According to ML-r2SCAN, NaCr5Se8 (C2/m) has a zero point energy of 31 meV/atom.

At the ML-r2SCAN shifted to the HSE06 gap level, Ba4CuSi2Po6Bi (I4/mcm) shows an efficiency of an ideal solar cell 0.5 μm thick by direct absorption of 20 %.

At the ML-r2SCAN level, KCu4SnGeP9 (101) (P21) shows a tensile surface stress averaged over directions of 0.3 N/m.

At the ML-r2SCAN+rVV10 level, ZnAl2Te2 (P-4m2) shows a predicted least direct gap of 1.1 eV.

At the ML-r2SCAN level, PbZr4(AsO4)6 (P1) shows a mean sound speed of 3.1 km/s.

According to ML-r2SCAN, PbSc2Se4 (Pnma) has a birefringence of 0.08.

At the ML-r2SCAN level, Sc8C5 (C2/m) shows a resistivity times mean free path along best axis of 38 ×10⁻¹⁶ Ω m².

At the ML-r2SCAN level, CsY5Se8 (C2/m) shows a Debye temperature of 228 K.